Machine-learning estimates for materials that may not exist (not calculations).

compound & space group & system & method & remark & result \\
\hline
crystalline Mo3VC4 on amorphous HfO2 & - & - & ML-r2SCAN & a learned potential made the glass & unrelaxed interfacial separation energy per unit area 1.27 J/m^2 \\
ZnCdAsF(101) slab & P4/nmm & - & ML-r2SCAN+rVV10 & - & E$_{surf}$ 0.54 J/m^2 \\
Tm$_{3}$As$_{2}$S(112) slab & Immm & - & ML-r2SCAN & - & workfunction 2.99 eV \\
In10H8N4O3S & P21 & - & ML-HSE06 & - & predicted bandgap 1.41 eV \\
CuCs$_{3}$Si$_{2}$Te$_{2}$S$_{4}$ & C2/c & - & ML-r2SCAN+rVV10 & - & predicted bandgap 2.06 eV \\
Cu$_{2}$GaCsOI$_{4}$(001) slab & Pmma & - & ML-PBEsol & - & ionization potential 4.73 eV \\
Cu4NiSi2S7 & P1 & neutral S vacancy, S-rich & ML-r2SCAN & - & energy of formation 2.59 eV \\
BaTiGeO6 & P-31c & - & ML-r2SCAN & - & effective mass of electrons 2.62 m_e \\